ML-r²SCAN predicts that Ta4CuC3 (P-1, #2) has a bulk modulus of 257 GPa.

ML-HSE06 gives Sr3W2O9 (C2/c, #15) an electronic part of the relative permittivity (ε_el) of 4.1.

ML-r²SCAN gives a neutral O vacancy in In3Sc5O12 (P1) (O-rich) a formation enthalpy of 4.7 eV.

ML-r2SCAN+rVV10 gives the (110) surface of Zr3MnRuAlO (F-43m) a vacuum work function of 3.7 eV.

ML-HSE06 gives interstitial H in V2O5 (P21/m) (remark: further charges may be stable) a (1+/0) level relative to the valence band maximum of 2.3 eV.

ML-r²SCAN gives Cs3YSb2Pb2 (C2/c, #15) a formation energy per atom of -0.6 eV per atom.

ML-r2SCAN+U+rVV10 gives Cs2MnBr4 (Cm) (remark: without LO-TO splitting) a highest optical phonon frequency at Γ of 218 cm^-1.

ML-r2SCAN+U predicts that K2NaBeCrF11(101) surface (I4/mmm, #139) (from the bulk band edges) has an IP of 8.4 eV.

ML-r2SCAN+rVV10 gives La12Co6Cu(111) surface (Im-3, #204) a vacuum work function of 2.9 eV.

ML-r2SCAN+rVV10 gives a neutral tellurium vacancy defect in Ga2Te3 (P4_2/n, #86) (Te-rich conditions) a formation enthalpy of 1.7 eV.

ML-r2SCAN+rVV10 predicts that a-Se-Ge-Si (43 at.% Ge and 13 at.% Si, balance Se) (remark: a learned potential made the glass) has an E of 36 GPa.

ML-r²SCAN predicts that amorphous Fe89B7Zr4 (remark: a learned potential made the glass) has a mass density of 7.5 g/cm3.

ML-HSE06 gives a-Ge-Si-Sb (37 at.% Si and 17 at.% Sb, balance Ge) (remark: a learned potential made the glass) a predicted band gap excluding tail states of 1.6 eV.

ML-r²SCAN gives CaSeO4 (Cmcm, #63) a static relative permittivity of 7.

ML-r²SCAN predicts that Mg2La deposited on InAs (001) has an interfacial energy per unit area (γ_int) of -1.6 J m-2.

ML-HSE06 + SOC gives an In0.25Ga0.75Sb/In0.375Ga0.625As0.375Sb0.625 heterostructure, strained to GaSb (001) (remark: this method failed a lab check) an electron barrier from In0.25Ga0.75Sb into In0.375Ga0.625As0.375Sb0.625 of -0.3 eV.

ML-r²SCAN gives La2HfN3 (C2/m) a predicted VBM–CBM gap of 0.0 eV.

ML-r2SCAN+rVV10 predicts that P-62m Pd2Ge(11-21) on C2/m NbAs2(10-1) (remark: this method failed a lab check) has an interface separation energy of 1.7 J m-2.

ML-r²SCAN gives MgIr2Zn2 (P4/mbm, #127) a formation energy per atom of -0.3 eV per atom.

ML-r2SCAN+rVV10 with HSE06 band edges gives monolayer arsenene on Co(0001) (remark: this method failed a lab check) a Schottky barrier height for electrons of 0.7 eV.

ML-r2SCAN+D3 gives a-Si-Te-Se-S (29 at.% Te, 28 at.% Se and 4 at.% S, balance Si) (remark: a learned potential made the glass) a predicted band gap excluding tail states of 1.8 eV.

ML-r2SCAN+rVV10 with HSE06 band edges predicts that Fdd2 PdF4 (100)/R-3m Ba3P2O8 (0001) has a hole barrier from PdF4 into Ba3P2O8 of -1.4 eV.

ML-r²SCAN gives paired Pt-on-Ir and Ir-on-Pt antisites in IrPt2Au (P4/mmm, #123) (charge: 0) a total energy change on exchanging the positions of two nearby atoms of -0.1 eV.

ML-RPBE predicts that La2In10Rh7(011) surface (P2_1/m, #11) has a RPBE ΔE_ads(*H) of -0.4 eV.